Approximate values from a learned model for real and hypothetical materials

compound  space group  functional  remark  result
a-Mo$_{50}$Si$_{39}$Ni$_{11}$  -  ML-r²SCAN  a learned potential made the glass  mass per unit volume 7.76 g cm⁻³
monolayer InSe on Zn(0001)  -  ML-r2SCAN+rVV10 with HSE06 band edges  this method failed a lab check  φ$_{Bn}$ 0.21 eV
HfGe$_6$H$_3$NF$_{20}$  P3m1  ML-r2SCAN+rVV10  -  bulk modulus K 19.0 GPa
Li$_2$Sr$_6$Cr$_2$ON$_8$  P$\bar{1}$  ML-r²SCAN  -  modulus of rigidity 45.2 GPa
Ag (111) bonded to GeO$_2$ (100) (rutile type)  -  ML-r2SCAN+rVV10  this method failed a lab check  interface separation energy 0.59 J/m2
amorphous BaSiO$_3$ on 4H-SiC  -  ML-r2SCAN with hybrid band edges  a learned potential made the glass; this method failed a lab check  electron injection barrier 1.41 eV
V2Cd2ZnSnSb4  C222  ML-HSE  -  E$_{form}$ -0.09 eV atom⁻¹
Eu3Ga10Ge2Se20  P21/c  ML-r²SCAN  -  modulus of rigidity 17.6 GPa